Cs2Te in P63/mmc by ML-r2SCAN+rVV10 shifted to the HSE06 gap -> theoretical maximum power conversion efficiency of a 0.5 μm thick solar cell from direct absorption 5.0 %
monoclinic Ba6(S2O6)(SO3)2Br4 in C2/m by ML-r2SCAN shifted to the HSE06 gap -> theoretical maximum power conversion efficiency of a 0.5 μm thick solar cell from direct absorption 0.0 %
triclinic Cd2F5 in P-1 by ML-r2SCAN shifted to the HSE06 gap -> theoretical maximum power conversion efficiency of a 0.5 μm thick solar cell from direct absorption 9.0 %
monoclinic YBi2InO6 in P21/c by ML-r2SCAN shifted to the HSE06 gap with spin–orbit coupling -> theoretical maximum power conversion efficiency of a 0.5 μm thick solar cell from direct absorption 0.4 %